# Estimates from a network trained on simulations for possibly hypothetical materials (not calculations)

[ML-r2SCAN] layered perovskite strontium pyroniobate (space group Cmc2_1): B = 109 GPa
[ML-r2SCAN] C4 Mg3 O12 Pb1 (space group R32): B = 103 GPa
[ML-r2SCAN] Co1 Ni4 Ti1 (space group C2/m): B = 206 GPa
[ML-r2SCAN] ScMoN2 (space group Pnma): B = 262 GPa
[ML-r2SCAN] Ca1 Nb1 Zr1 (space group I4/mmm): B = 50 GPa
[ML-r²SCAN+U] Mn2 O5 Ti2 (space group Pbam): B = 157 GPa
[ML-r2SCAN] Hf3Zr3Cu8Pd2 (space group Im-3m): B = 146 GPa
[ML-r²SCAN+rVV10] Bi1 S3 Y1 (space group P2_1/m): B = 36 GPa
[ML-r2SCAN] Ba5 O6 Sr1 (space group C2/m): B = 77 GPa
[ML-r2SCAN] Bi1 Ni4 Pd4 (space group I4/mmm): B = 162 GPa
[ML-r²SCAN+U] CaMn3Sn4O12 (space group Im-3): B = 184 GPa
[ML-r2SCAN] Ho2Bi17 (space group R-3m): B = 40 GPa